Machine-learning estimates, not calculations

A vacancy on the oxygen sublattice neighboring manganese substituting for zirconium in monoclinic ZrO2 was studied in ML-estimated hybrid DFT (HSE06), where its binding energy (positive if they attract) (Mn_Zr(-2) + v_O(+1) → Mn_Zr–v_O(-1)) equals 1.03 eV.
Potassium at an interstitial site neighboring chromium at an interstitial site in 2H-WSe2 was studied in ML-predicted hybrid DFT (HSE06), where its binding energy (positive if they attract) (Cr_i(+2) + K_i(+1) → Cr_i–K_i(+3)) equals -0.6 eV.